These calculated values have been blurred a little, so none is exact

Calculations on the 1NN complex of the N_i defect with an interstitial C atom in c-Si with approximate HSE06 yield a binding energy with the Fermi level at mid-gap of 3.52 eV.
Calculations on the Cl_O-In_Ga pair in β-Ga2O3 (C2/m) with approximate HSE06 yield a binding energy of the pair in charge state +1 of -0.57 eV.
With approximate HSE06, we obtain for the 1NN complex of the H interstitial with one Hf atom in place of a host In atom in bixbyite In2O3 a stabilization energy of the pair in Hf_In(+1) + H_i(+1) → Hf_In–H_i(+2) of -0.68 eV.
With approximate HSE06, we obtain for one Y atom in place of a host Al atom as a nearest neighbour of substitutional Ga on the Al site in wurtzite AlN (P63mc) a Fermi-level-dependent binding energy at the valence band's top of 0 eV.
Calculations on a nearest-neighbor pair of a Te_As substitution and a Te_As substitution in zinc-blende GaAs (F-43m) with approximate HSE06 yield a binding energy (Fermi level at mid-gap) of -0.3 eV.
Calculations on a Si_B substitution beside a carbon atom occupying a nitrogen site in BN (F-43m) with approximate HSE06 yield a stabilization energy of the pair in C_N(0) + Si_B(+1) → C_N–Si_B(+1) of -0.06 eV.
Calculations on a vacancy left by a missing O atom adjacent to the Ti-on-Hf substitution in hafnon (HfSiO4) with approximate HSE06 (remark: some electrons of Ti_Hf–v_O(-3) may be the host's own) yield a stabilization energy of the pair in Ti_Hf(-1) + v_O(-2) → Ti_Hf–v_O(-3) of 0.52 eV.